ML-r2SCAN+U predicts that cubic NiFeInO4 (Pm-3n) (at a temperature of 300 K) has a 100 × κC/(κP + κC) of 2.
ML-r²SCAN gives Sc4N2O3 (C2/m) (at 300 K) a 100 × κC/(κP + κC) of 3.
ML-r²SCAN predicts that orthorhombic Bi(SeO3)Br (Pnma) (at a temperature of 300 K) has a 100 × κC/(κP + κC) of 30.
ML-r²SCAN predicts that tetragonal Na3AlZn4TeO10 (I-42m) (at a temperature of 300 K) has a 100 × κC/(κP + κC) of 13.
ML-r²SCAN gives AgNi2PS4 (P-42m) (at 300 K) a 100 × κC/(κP + κC) of 11.
ML-r²SCAN predicts that monoclinic NiCaCuO3 (C2/m) (at a temperature of 300 K) has a 100 × κC/(κP + κC) of 5.
ML-r²SCAN gives monoclinic Na2ScAlS4 (P2/m) (at a temperature of 300 K) a 100 × κC/(κP + κC) of 8.
ML-r²SCAN gives monoclinic Na3GaAl4O9 (P2) (at a temperature of 300 K) a 100 × κC/(κP + κC) of 12.
ML-r²SCAN gives triclinic K2NpCu2As2O12 (P-1) (at a temperature of 300 K) a 100 × κC/(κP + κC) of 33.
ML-r²SCAN predicts that Cu2MnGeSe2S2 (C2) (at 300 K) has a 100 × κC/(κP + κC) of 2.
ML-r2SCAN+rVV10 predicts that triclinic Mg2Cu3Sb2Br12F8 (P-1) (at a temperature of 300 K) has a 100 × κC/(κP + κC) of 25.
ML-r²SCAN gives monoclinic Be2BiYO6 (P21/c) (at a temperature of 300 K) a 100 × κC/(κP + κC) of 10.
ML-r²SCAN predicts that Mg4TbO(LaO3)3 (Cm) (at 300 K) has a 100 × κC/(κP + κC) of 28.
ML-r²SCAN predicts that triclinic Ca4Hf3SnO12 (P-1) (at a temperature of 300 K) has a 100 × κC/(κP + κC) of 13.
ML-r²SCAN predicts that trigonal Cs6Rb4Zn5Se10O30 (P-3m1) (at a temperature of 300 K) has a 100 × κC/(κP + κC) of 38.
ML-r²SCAN gives triclinic TbZn3B3O9 (P-1) (at a temperature of 300 K) a 100 × κC/(κP + κC) of 15.